Approximate values: calculated results with some random noise added.

Within approximate r2SCAN+rVV10 with HSE06 band edges, the conduction-band edge of the film above that of the substrate for C2/c Ta2O5(110) on Cm AlGa3N4(010) [wurtzite (11-20)] comes to about -0.27 eV.
The value we adopt for the approximate r2SCAN meta-GGA (+2/0) transition level above the valence band of B on Si's site next to Mg on Si's site in α-quartz SiO2 (P3221) (remark: the host may rearrange around B_Si–Mg_Si(+2)) is about -1.05 eV.
According to approximate HSE06 with spin–orbit coupling, the conduction-band edge of the second layer above that of the first layer for an In<sub>x</sub>Al<sub>1−x</sub>Sb (x = 0.0625)/In<sub>0.0625</sub>Al<sub>0.5</sub>Ga<sub>0.4375</sub>Sb heterostructure, strained to AlSb (110) equals -0.2 eV.
System: the vacancy-scandium pair (V<sub>Al</sub>–Sc<sub>Al</sub>) in wurtzite AlN (P6<sub>3</sub>mc) (remark: Sc_Al–v_Al can rearrange into a lower defect; v_Al can rearrange into a lower defect); functional: approximate HSE06 hybrid DFT; binding energy (positive if bound) for neutral pair from neutral constituents: about 0.4 eV.
If approximate r2SCAN+rVV10 with HSE06 band edges is used for an orthorhombic BaTiO<sub>3</sub>(010)/cubic GaAs(110) junction, the resulting valence-band edge of the film above that of the substrate is about -3.3 eV.
The relative energy E<sub>rel</sub> at the gallium site in the 4th atomic plane of In<sub>0.5</sub>Ga<sub>0.5</sub>As (main interface site as reference) for an interfacial Si impurity occupying the Al, Ga or In site in the In<sub>0.5</sub>Al<sub>0.5</sub>As-on-In<sub>0.5</sub>Ga<sub>0.5</sub>As(001) heterostructure (1.44×10¹⁴ per cm²), according to approximate r2SCAN meta-GGA, is 0.17 eV.
The table lists the approximate HSE06 with spin–orbit coupling ΔΦ<sub>Bn</sub> for B for Si in plane 4 (site 1, with 2 Ge and 2 Si as neighbours) at a contact of amorphous Ti0.50(Si,Ge)0.50 on Si0.5Ge0.5, sample 14 as 0.68 eV.
[approximate r2SCAN meta-GGA] The grain boundary segregation energy per defect for the Rh Σ5(210) GB with interstitial B (site 1) and substitutional Si (large-volume site) is about -0.98 eV.
The value we adopt for the approximate r2SCAN meta-GGA (+1/−1) transition level above the valence band of the hydrogen-vacancy pair (H<sub>i</sub>–V<sub>O</sub>) in polar orthorhombic HfO<sub>2</sub> (Pca2<sub>1</sub>) (remark: the atom fills the vacancy) is 4.2 eV.
We report the approximate HSE06 hybrid DFT metastable (0/−1) acceptor level below the conduction band for the hydrogen-scandium pair (H<sub>i</sub>–Sc<sub>Al</sub>) in wurtzite AlN (P6<sub>3</sub>mc) as 3.28 eV.
For F on O's site next to Mg on Sc's site in cubic Sc2O3 (Ia-3), approximate HSE06 hybrid DFT gives the metastable (0/−1) acceptor level below the conduction band as about 0.0 eV.
With the approximate HSE06 hybrid DFT functional, the binding energy (positive if bound) for neutral pair from neutral constituents for Ge on C's site next to interstitial H in C (Fd-3m) (remark: Ge_C–H_i(0) is lower with its parts further apart) works out to about 0.1 eV.
With the approximate r2SCAN meta-GGA functional, the ΔG<sub>seg</sub> at grain boundaries for molybdenum containing dissolved iridium at 550 kelvin works out to -1.2 eV.
In the approximate HSE06 hybrid DFT description of Cd in place of Al or Ga at the interface of Al0.5Ga0.5As on GaAs(001) (1.56×10¹⁴ per cm²), the interfacial segregation energy relative to bulk Al<sub>0.5</sub>Ga<sub>0.5</sub>As is 0.00 eV.
In this work, the upper bound for the barrier height of long-range 3-D migration for diffusion of the C<sub>O</sub>-V<sub>O</sub> complex in polar orthorhombic HfO<sub>2</sub> (2- charge state) at the approximate r2SCAN meta-GGA level is 2.95 eV.
Approximate HSE06 hybrid DFT binding energy (positive if bound) for neutral pair from neutral constituents for the oxygen-magnesium pair (O<sub>N</sub>–Mg<sub>Ga</sub>) in wurtzite GaN: about 4.2 eV.
Our approximate r2SCAN meta-GGA estimate of the E<sub>mig</sub> within the (0 0 1) plane for diffusion of the N<sub>O</sub>-V<sub>O</sub> complex in wurtzite BeO (1- charge state) (remark: At the highest saddle the closed shell isn't the lowest electronic state) is 5.40 eV.
